Neural-network predictions.

Cr6B3N [C2/m]
functional: ML-r2SCAN meta-GGA
bulk modulus: 213 GPa

C₉H₁₃NO₃S₂ [Pmn2₁]
functional: ML-r2SCAN+rVV10
bulk modulus: 12.0 GPa

CoGa₂MnO₆ [P2/c]
functional: ML-r2SCAN+U
bulk modulus: 202 GPa

CrW₇ [Im-3m]
functional: ML-r2SCAN meta-GGA
bulk modulus: 309 GPa

ScTiTe [P4/nmm]
functional: ML-DFT (PBEsol)
bulk modulus: 88 GPa

CaIn₄Ir [Pmma]
functional: ML-r2SCAN meta-GGA
bulk modulus: 72 GPa

Be₆Ge₃NiSn [Cmm2]
functional: ML-r2SCAN meta-GGA
bulk modulus: 99 GPa

Y12Cu6Sn [Im-3]
functional: ML-r2SCAN meta-GGA
bulk modulus: 56 GPa